At the ML-r2SCAN+rVV10 level, amorphous W39Nb33Zr15La13 oxide (remark: a learned potential made the glass) shows a density of 5.2 g/cm³.